Estimates from a network trained on simulations for possibly hypothetical materials.

ML-r2SCAN+U gives trigonal NaAgNiF6 (space group P-31c) an electron density of states mass of 11.6 m_e.
ML-r2SCAN gives tetragonal NbSiAs (space group P4/nmm) a net moment of 0.000 μB/atom.
ML-r2SCAN gives monoclinic KSrB5O9 (space group P2_1/c) (temperature: 300 K) a lattice thermal conductivity in 100 nm grains of 1.48 W/(m K).
ML-r2SCAN+rVV10 predicts that tetragonal Rh8Pt (space group I4/mmm) has a states at Fermi level of 1.31 per eV per atom.